crystal & space group & method & result \\
\hline
Cs2K2B10O17 & C2/c & ML-r2SCAN+rVV10, quasi-harmonic to first order & mean linear thermal expansion at 300 K by r2SCAN 12.7 10⁻⁶/K \\
hexagonal CuPd$_{2}$Ge & P6$_{3}$/mmc, No. 194 & ML-r2SCAN, quasi-harmonic to first order & mean linear thermal expansion at 300 K by r2SCAN 16.0 10⁻⁶/K \\
orthorhombic TaCrP & Pnma, No. 62 & ML-r2SCAN & mean linear thermal expansion at 300 K 7.1 ppm/K \\
rhombohedral Nb$_{5}$Tc$_{3}$O$_{23}$ & R3, No. 146 & ML-r2SCAN, quasi-harmonic to first order & mean linear thermal expansion at 300 K by r2SCAN 9.6 10⁻⁶/K \\
skutterudite RhSb$_{3}$ & - & ML-r2SCAN & mean linear thermal expansion at 300 K 7.6 ppm/K \\
rhombohedral Ca$_{3}$WO$_{6}$ & R$\bar{3}$, No. 148 & ML-r2SCAN, quasi-harmonic to first order & mean linear thermal expansion at 300 K by r2SCAN 8.0 10⁻⁶/K \\
monoclinic Gd$_{2}$Ge$_{2}$Bi$_{4}$Se$_{7}$O$_{6}$ & P2$_{1}$/m, No. 11 & ML-r2SCAN, quasi-harmonic to first order & mean linear thermal expansion at 300 K by r2SCAN 11.8 10⁻⁶/K \\
tetragonal SrIrAuGa$_{2}$ & P4/nmm, No. 129 & ML-r2SCAN & mean linear thermal expansion at 300 K 13.3 ppm/K \\
monoclinic Ta$_{2}$Ni$_{6}$Sn$_{3}$Ge & C2/m, No. 12 & ML-r2SCAN, quasi-harmonic to first order & mean linear thermal expansion at 300 K by r2SCAN 10.4 10⁻⁶/K \\
D03 Fe$_{3}$Al & - & ML-r2SCAN, quasi-harmonic to first order & mean linear thermal expansion at 300 K by r2SCAN 13.0 10⁻⁶/K \\
tetragonal Y$_{4}$RhIn$_{3}$ & P4/mmm, No. 123 & ML-r2SCAN & mean linear thermal expansion at 300 K 13.1 ppm/K \\
tetragonal Cr$_{3}$Ni$_{2}$ & P4/mmm, No. 123 & ML-r2SCAN, quasi-harmonic to first order & mean linear thermal expansion at 300 K by r2SCAN 12.0 10⁻⁶/K \\
tetragonal Mn$_{2}$ZnGeTe$_{4}$ & I$\bar{4}$2m, No. 121 & ML-r2SCAN+rVV10 & mean linear thermal expansion at 300 K 6.5 ppm/K \\
hexagonal CaMg$_{3}$ & P6$_{3}$/mmc, No. 194 & ML-r2SCAN, quasi-harmonic to first order & mean linear thermal expansion at 300 K by r2SCAN 20.2 10⁻⁶/K \\
tetragonal Ba$_{24}$VSi$_{7}$O$_{40}$ & I$\bar{4}$m2, No. 119 & ML-r2SCAN, quasi-harmonic to first order & mean linear thermal expansion at 300 K by r2SCAN 12.4 10⁻⁶/K \\
trigonal Sc$_{3}$Ga$_{5}$TaO$_{14}$ & P321, No. 150 & ML-r2SCAN, quasi-harmonic to first order & mean linear thermal expansion at 300 K by r2SCAN 6.5 10⁻⁶/K \\